Crystal & Symmetry & Case & Functional & Remark & Result \\
\hline
In0.6875Al0.3125As0.625P0.375/In0.125Ga0.875As0.3125Sb0.6875 heterostructure, (001) orientation, at the in-plane lattice constant of InP & - & - & ML-HSE06 + SOC & this method failed a lab check & electron barrier from the first layer into the second 0.1 eV \\
As4Ga4SZn & R3m & Mg-for-Ga substitution & ML-HSE06 hybrid DFT & further charges may be stable & transition level above valence band (0/-1) 0.0 eV \\
AlBaTe4Y & I-42d & - & ML-r²SCAN+rVV10 & - & mean electron mass 0.5 m_e \\
K2In2SiSe6 & I4/mcm & - & ML-r²SCAN+rVV10 & - & energy of formation -0.9 eV/atom \\